These notes report only estimates from a machine-learned model of what the named methods would give, not calculations or measurements. Some random noise has been added.

The overall cluster binding energy (all species neutral, positive when more stable than the fully separated parts) obtained with surrogate HSE06 for the SbS2V cluster in Ge (Fd-3m) is 5.8 eV.
In this work, the defect binding energy (pair and separate parts all uncharged, positive means bound) for an interstitial Hf atom with the Ge_Mg substitutional defect as its nearest neighbour in MgO at the surrogate HSE06 level is 5.5 eV.
Our surrogate HSE06 estimate of the neutral-pair binding energy for N substituting for Si in the first coordination shell of Ta occupying one Ge site in SiGe is about 2.4 eV.
Estimated pairing energy (isolated neutral defects minus neutral pair, positive if bound) for substitutional La on the In site next to Ti substituting for Ga in InGaZnO4 (P2/m) (surrogate HSE06): about 0.9 eV.
Surrogate r2SCAN puts the interfacial work of separation for the NiAl(110)/MnP-type NiSi(111) interface with a sheet density of 7.0e14 O atoms per cm² (remark: not checked against measurements) at about 1.3 J/m2.
The surrogate HSE06 prediction for the binding energy (energy released when two neutral defects form a neutral pair) of a defect pair in monolayer MoSe2 with a vacancy on the Se sublattice next to Ba substituting for Mo is 3.62 eV.
